Rough figures, taken from calculations and perturbed at random

rutile GeO2, Ag in interstitial configuration in charge state +1
functional: approximate HSE06
migration energy (along [0 0 1]): 0.02 eV

ZrO2, +3 state of Au(i), monoclinic
functional: approximate r2SCAN
kinetic barrier to long-range diffusion (within the (1 0 0) plane): 3.51 eV

CaF2 [Fm-3m], phosphorus migration by the interstitial mechanism, fluorite-type, charge -1
functional: approximate HSE06
energy barrier for diffusion (excluding formation) (within the (1 1 1) plane): 0.11 eV

SiC [P63mc], interstitial As in charge state +3, 4H
functional: approximate HSE06
long-range migration barrier (within the (0 0 1) plane): 2.37 eV